| compound | symmetry | case | functional | remark | result |
|---|---|---|---|---|---|
| fcc Al (111) grown on rhombohedral B13C2 (01-12) | - | - | ML-r²SCAN+rVV10 | this method failed a lab check | work of separation 3.04 J/m² |
| crystalline HfNbN2 on amorphous Al2O3 with 2 O/nm² between them | - | - | ML-r2SCAN meta-GGA | a learned potential made the glass; this method failed a lab check | effective work function 4.12 eV |
| a-Co0.48Fe0.19B0.33 | - | - | ML-r2SCAN meta-GGA | a learned potential made the glass | formation energy -0.03 eV/atom |
| La4InN3 | P63/mmc | (10-12) surface | ML-r2SCAN meta-GGA | - | work function 2.42 eV |
| melt-quenched amorphous Ge0.28Si0.26Te0.09Se0.37 | - | - | ML-r²SCAN+rVV10 | a learned potential made the glass | formation energy -0.11 eV/atom |
| Pbam PbZrO3(100) on Pna21 BiInO3(010) | - | - | ML-r²SCAN+rVV10 with HSE06 band edges | - | valence offset (film less substrate) 0.97 eV |
| tetragonal ZnCN2 (110) grown on TiO2 (101) [I41/amd], coincidence cell 2 | - | - | ML-r²SCAN+rVV10 | this method failed a lab check | work of separation 0.66 J/m² |
| a-Fe0.56Y0.27Zr0.17 | - | - | ML-r2SCAN meta-GGA | a learned potential made the glass | density 6.13 g/cm³ |
| GeIn2Te4 | #36 | (110) slab, from the bulk band edges | ML-r²SCAN+rVV10 | - | ionization energy 5.06 eV |
| KTcO4 (potassium pertechnetate) | #88 | oxygen-site carbon | ML-HSE06 hybrid DFT | further charges may be stable | transition level above valence band (+1/0) 3.20 eV |
| BaYAlTe4 | P21/m | - | ML-r2SCAN meta-GGA | - | shear modulus 14.6 GPa |
| Hf2Pd/α-Ga2O3 (0001) contact | - | - | ML-r²SCAN with HSE06 band edges | this method failed a lab check | electron barrier -0.05 eV |
| trigonal CaI2 (0001) on a tetragonal ZrO2 (001) substrate | - | - | ML-r²SCAN+rVV10 with HSE06 band edges | - | valence offset (film less substrate) 1.90 eV |
| F5Mg2O2 | #65 | - | ML-r2SCAN meta-GGA | - | shear modulus 29.2 GPa |
| CdMgS (31.25% Cd)/In0.3125Al0.6875As0.9375P0.0625 interface, (001) orientation, at the in-plane lattice constant of Zn0.25Mg0.75S | - | - | ML-HSE06 + spin-orbit coupling | this method failed a lab check | hole barrier from the first layer into the second -1.96 eV |
| amorphous Sb35Ge30Se35 | - | - | ML-r2SCAN meta-GGA | a learned potential made the glass | static dielectric constant 28.5 |
| B2SbO5 | I4/m | - | ML-r2SCAN meta-GGA | - | shear modulus 36.7 GPa |
| As3BiMn9O3Pd4 | #1 | - | ML-GGA-PBEsol | - | phonon-limited resistivity at 300 K 123 μΩ cm |
| Bi (bismuth) | #166 | Mn at infinite dilution | ML-r²SCAN+rVV10 | - | heat of solution from its element 1.04 eV |
| Ca2HfP2Se | P-3m1 | - | ML-rev-vdW-DF2 | - | estimated band gap 0.00 eV |
| melt-quenched amorphous Si0.44Al0.43La0.08Ti0.05O1.745 | - | - | ML-r²SCAN+rVV10 | a learned potential made the glass | Young's modulus 89 GPa |
| Li3As3S2N4 | Pna21 | - | ML-r2SCAN meta-GGA | - | hole mass 1.73 m_e |
| GdB6/AlSb (110) contact | - | - | ML-r2SCAN meta-GGA | - | interface energy 1.00 J/m² |
| Rh (001)–Ta-ended tungsten carbide-type TaN (10−12) interface | - | - | ML-r²SCAN+rVV10 | this method failed a lab check | work of separation 5.46 J/m² |
| CuGa2PSe2 | #119 | gallium-on-copper antisite defect, in the growth limit that most favours this defect | ML-r²SCAN with HSE06 band edges | further charges may be stable | formation energy with Fermi level in mid gap 1.05 eV |
| AuCuSe | #74 | - | ML-r2SCAN meta-GGA | - | plasma frequency 1.56 eV |
| In0.3125Ga0.6875As/ZnS on InP(001) | - | - | ML-HSE06 + spin-orbit coupling | this method failed a lab check | electron barrier from the first layer into the second 0.55 eV |
| hexagonal Ti5Si3 (10-10)/orthorhombic Al2TiO5 (011) | - | - | ML-r²SCAN+rVV10 with HSE06 band edges | this method failed a lab check | electron barrier 0.51 eV |
| largely disordered LuPt on amorphous HfO2 | - | - | ML-r2SCAN meta-GGA | a learned potential made the glass; this method failed a lab check | effective work function 3.52 eV |
| LiGeSeS | P21/c | Se vacancy, in the growth that favours it most | ML-r²SCAN with HSE06 band edges | further charges may be stable | formation energy with Fermi level in mid gap 0.89 eV |
| melt-quenched amorphous TeWAlOxNy (Te:W:Al = 64:31:5, O:N = 50:50) | - | - | ML-r2SCAN meta-GGA | a learned potential made the glass | static dielectric constant 20.8 |
| cesium gadolinium manganese sulfide (CsGdMnS3) | #63 | absolute temperature 300 K | ML-r²SCAN+rVV10 | - | isotopically pure lattice thermal conductivity 2.12 W/(m K) |